Estimates, from a fitted model

Each compound, then its ML-estimated electron affinity [eV]
Sr2H2O3 | 0.62
CsN2Sb (No. 225) | 1.92
Ba6Cd3Sb2As4 | 2.37
GeBi3Br2Cl9 | 3.93
GeH5CCl3N2 | 3.22
CsNi | 1.88
CsLi2Sb | 1.69
AlH5CCl3N2 | 2.20
Zn1.66Sn0.34N2 | 3.90
CdS0.92Te0.08 | 4.74
K2CsP | 0.87
Al2Ga3Sb5 | 4.05
As0.6Ge0.4 | 4.44
CH5Te2SnCl3 | 3.75
Mn0.2Zr0.8Br3.23 | 4.39
Cs3PbCl7 | 4.04